Estimated by a model fitted to DFT

{"compound": "Fe3Al (111) on top of BeTe (111)A", "method": "ML-predicted r2SCAN+rVV10", "remark": "this method failed a lab check: work of separation", "work of separation W_sep [J m-2]": 2.28}
{"compound": "BaAg5 (10-10) on top of MgGeP2 (001)", "method": "ML-predicted r2SCAN+rVV10", "remark": "this method failed a lab check: work of separation", "work of separation W_sep [J m-2]": 1.72}
{"compound": "In (101) on top of P2O5 (100)", "method": "ML-predicted r2SCAN+rVV10", "remark": "this method failed a lab check: work of separation", "work of separation W_sep [J m-2]": 0.22}
{"compound": "Rh (111) on top of corundum-type In2O3 (01−12)", "method": "ML-predicted r2SCAN+rVV10", "remark": "this method failed a lab check: a work of adhesion's change between two substrates", "work of separation W_sep [J m-2]": 2.04}
{"compound": "Ir (100) on top of ZnIn2Te4 (100)", "method": "ML-predicted r2SCAN+rVV10", "remark": "this method failed a lab check: work of separation", "work of separation W_sep [J m-2]": 2.6}
{"compound": "Pd7Se4 (010) on top of Nb3Si (100)", "method": "ML-predicted r2SCAN+rVV10", "work of separation W_sep [J m-2]": 4.05}
{"compound": "Bi2Ir2O7 (110) on top of cubic GeTe (110)", "method": "ML-predicted r2SCAN+rVV10", "remark": "this method failed a lab check: work of separation", "work of separation W_sep [J m-2]": 1.49}
{"compound": "Al (111) on top of IrO2 (110)", "method": "ML-predicted r2SCAN+rVV10", "remark": "this method has passed no lab check, and failed one on pairs that react", "work of separation W_sep [J m-2]": 3.52}
{"compound": "Cu (111) on top of TeO2 (110)", "method": "ML-predicted r2SCAN+rVV10", "remark": "this method failed a lab check: work of separation", "work of separation W_sep [J m-2]": 0.82}
{"compound": "K (111) on top of WSi2 (110)", "method": "ML-predicted r2SCAN+rVV10", "work of separation W_sep [J m-2]": 1.25}
{"compound": "Fe2B (001) on top of ferroelectric orthorhombic HfO2 (100)", "method": "ML-predicted r2SCAN+rVV10", "remark": "this method failed a lab check: work of separation", "work of separation W_sep [J m-2]": 2.04}
{"compound": "Be (0001) on top of IrSi (011)", "method": "ML-predicted r2SCAN+rVV10", "remark": "this method has passed no lab check, and failed one on pairs that react", "work of separation W_sep [J m-2]": 2.86}
{"compound": "Cr (100) on top of LiGa (100)", "method": "ML-predicted r2SCAN+rVV10", "work of separation W_sep [J m-2]": 3.03}
{"compound": "ScGe2 (021) on top of HoHg (100)", "method": "ML-predicted r2SCAN+rVV10", "work of separation W_sep [J m-2]": 2.81}
{"compound": "P63/mmc Tb(10-10) on P4/nmm LaOCl(001)", "method": "ML-predicted r2SCAN+rVV10", "remark": "this method failed a lab check: work of separation", "work of separation W_sep [J m-2]": 0.54}
{"compound": "TiAl (101) on top of TiN (001)", "method": "ML-predicted r2SCAN+rVV10", "remark": "this method has passed no lab check, and failed one on pairs that react", "work of separation W_sep [J m-2]": 2.05}